# Learned estimates of DFT results for materials that may not exist (not first-principles results)

According to ML-r2SCAN, CaZn<sub>6</sub>CoGe<sub>2</sub>Pd [I-4m2] has an elastic constant (C33) of 138 GPa.
At the ML-r2SCAN level, dysprosium ruthenium arsenide (DyRu2As2) [I4/mmm] shows an elastic constant (C33) of 195 GPa.
At the ML-r2SCAN level, RhPtF<sub>7</sub> [P2<sub>1</sub>/c] shows an elastic constant (C33) of 79 GPa.
At the ML-r2SCAN level, BaSrNi<sub>4</sub>Sb<sub>4</sub> [R3m] shows an elastic constant (C33) of 92 GPa.
According to ML-r2SCAN, BaPdZnGe<sub>2</sub> [I-4m2] has an elastic constant (C33) of 106 GPa.
At the ML-r2SCAN+rVV10 level, BaMg<sub>2</sub>P<sub>2</sub> [P-3m1] shows an elastic constant (C33) of 104 GPa.
According to ML-r2SCAN, EuY4Ag5 [P4/mmm] has an elastic constant (C33) of 98 GPa.
At the ML-r2SCAN level, Pd<sub>2</sub>AgAl [P4/mmm] shows an elastic constant (C33) of 177 GPa.
At the ML-r2SCAN level, Ba<sub>2</sub>NiIrZn<sub>6</sub> [R-3m] shows an elastic constant (C33) of 115 GPa.
At the ML-r2SCAN level, Y<sub>2</sub>Sc<sub>2</sub>As<sub>3</sub>PO<sub>16</sub> [P-1] shows an elastic constant (C33) of 178 GPa.
According to ML-r2SCAN, Ni<sub>9</sub>Si<sub>2</sub>Au<sub>2</sub> [I-4m2] has an elastic constant (C33) of 262 GPa.
At the ML-r2SCAN level, AlZn<sub>4</sub>Ga<sub>10</sub>Si [P-6m2] shows an elastic constant (C33) of 90 GPa.
At the ML-r2SCAN level, Ti<sub>6</sub>Ga<sub>4</sub>Cu<sub>6</sub>O<sub>7</sub> [Cm] shows an elastic constant (C33) of 235 GPa.
According to ML-r2SCAN, MgZrRhCu [F-43m] has an elastic constant (C33) of 174 GPa.
According to ML-r2SCAN, KLiEr<sub>2</sub>O<sub>4</sub> [R-3m] has an elastic constant (C33) of 153 GPa.
At the ML-r2SCAN level, Sr3Zn4Co2Ge5C [I-4m2] shows an elastic constant (C33) of 119 GPa.
According to ML-r2SCAN, SrLaF<sub>5</sub> [P2<sub>1</sub>2<sub>1</sub>2<sub>1</sub>] has an elastic constant (C33) of 123 GPa.
According to ML-r2SCAN+rVV10, Y<sub>5</sub>PbBi<sub>4</sub> [I4/m] has an elastic constant (C33) of 144 GPa.
At the ML-r2SCAN level, FePdCo2 [P4/mmm] shows an elastic constant (C33) of 241 GPa.
According to ML-r2SCAN, Nb<sub>7</sub>Ni<sub>2</sub>B<sub>12</sub>Mo [P2] has an elastic constant (C33) of 534 GPa.
At the ML-r2SCAN+U level, SrGd<sub>2</sub>NiO<sub>5</sub> [Immm] shows an elastic constant (C33) of 257 GPa.
At the ML-r2SCAN+rVV10 level, Cs<sub>2</sub>CdP<sub>4</sub> [Fdd2] shows an elastic constant (C33) of 38 GPa.
According to ML-r2SCAN, Li<sub>2</sub>LuCu<sub>2</sub>Te<sub>4</sub> [R-3m] has an elastic constant (C33) of 59 GPa.
According to ML-r2SCAN, Ca<sub>5</sub>MgCo<sub>4</sub> [C2/m] has an elastic constant (C33) of 56 GPa.
At the ML-r2SCAN level, Zn<sub>15</sub>Te<sub>2</sub>Se<sub>3</sub>F<sub>10</sub> [P2] shows an elastic constant (C33) of 69 GPa.
According to ML-r2SCAN, La<sub>2</sub>Zn<sub>12</sub>Al<sub>5</sub> [R-3m] has an elastic constant (C33) of 146 GPa.
According to ML-r2SCAN+rVV10, HfHg3H3Br6 [R-3m] has an elastic constant (C33) of 26 GPa.
At the ML-r2SCAN level, FeIr<sub>2</sub>Pt<sub>2</sub> [Immm] shows an elastic constant (C33) of 451 GPa.
At the ML-r2SCAN+rVV10 level, Sr<sub>2</sub>SbCsN [P2<sub>1</sub>/m] shows an elastic constant (C33) of 44 GPa.
According to ML-r2SCAN, Y<sub>3</sub>SnN<sub>2</sub> [P6<sub>3</sub>/mmc] has an elastic constant (C33) of 223 GPa.
According to ML-r2SCAN, Sr3AgRu3Rh3 [P3m1] has an elastic constant (C33) of 106 GPa.
At the ML-r2SCAN+rVV10 level, AgGaGeSe<sub>4</sub> [P1] shows an elastic constant (C33) of 56 GPa.